Values estimated by a neural network for known or invented materials (not simulated directly)

cubic CsScO2 (cesium scandium oxide) (Fd-3m) / ML-PBEsol / G: 23.1 GPa
orthorhombic CuMn6Pd28Sc2Sn2W3 (Pmc21) / ML-LDA / G: 71 GPa
La2Ru2Sn (P4/mbm) / ML-r²SCAN / G: 24.9 GPa
triclinic Cs7Ge6KMn6O35TeZr4 (P1) / ML-r²SCAN / G: 23.1 GPa
tetragonal CuSc4O5 (copper scandium oxide) (I4/m) / ML-r2SCAN+U / G: 82 GPa
trigonal Br8S2Se2U2Zr (P312) / ML-r²SCAN / G: 4.57 GPa
rhombohedral AcScO3 (actinium scandium oxide) (R3c) / ML-r²SCAN / G: 78 GPa
monoclinic Cl2FGd (C2/c) / ML-r²SCAN / G: 23.5 GPa